Approximate values from a learned model for possibly hypothetical materials (not simulated directly)

formula & symmetry & case & theory & remark & result \\
\hline
Mg5CaS6 & P-62m & - & ML-r2SCAN meta-GGA & - & bulk modulus 75 GPa \\
CoCrTeO6 & P-31c & - & ML-r2SCAN+U & without LO-TO splitting & highest zone-center phonon 702 cm-1 \\
In2O3 & R-3c & Ge on In's site & ML-r2SCAN with HSE06 band edges & further charges may be stable & transition level above valence band (+1/0) 2.73 eV \\
CdTe & F$\bar{4}$3m & - & ML-r2SCAN, quasi-harmonic to first order & - & mean linear thermal expansion at 300 K by r2SCAN 4.9 10⁻⁶/K \\
cubic Al (111) on top of SiO$_{2}$ (001) [P4$_{1}$2$_{1}$2] & - & - & ML-r2SCAN+rVV10 & this method failed a lab check & work of separation 1.64 J/m² \\
YbZn$_{2}$Sb$_{2}$ & I$\bar{4}$3m & - & ML-PBEsol with spin–orbit coupling & - & resistivity at 300 K 66 μΩ cm \\
melt-quenched amorphous WNbHfBiO$_{x}$ (W:Nb:Hf:Bi = 63:22:10:5) & - & - & ML-r2SCAN with HSE06's shift & a learned potential made the glass; this method failed a lab check & estimated Tauc gap 4.04 eV \\
Al$_{2}$NaMnS$_{4}$ & P1 & $\mathrm{V_{Mn}}$ defect, optimal growth conditions for forming the defect & ML-r2SCAN with HSE06 band edges & further charges may be stable & formation energy with Fermi level in mid gap 0.34 eV \\
La0.5Bi0.5ScO3/KTa0.75Nb0.25O3 on LaLuO3(001) & - & - & an ML model of a dielectric-dependent hybrid with spin–orbit coupling & this method failed a lab check & hole barrier from the first layer into the second 0.45 eV \\
HfGe$_{3}$O$_{8}$ & P$\bar{3}$m1 & - & ML-r2SCAN, quasi-harmonic to first order & - & mean linear thermal expansion at 300 K by r2SCAN 4.4 10⁻⁶/K \\
Bi$_{4}$Ni$_{4}$AlTi$_{3}$Sb & I$\bar{4}$2m & - & ML-r2SCANh & - & estimated band gap 0.73 eV \\
a-Co–As (82 at.% Co and 18 at.% As) & - & - & ML-r2SCAN meta-GGA & a learned potential made the glass & density 8.61 g/cm³ \\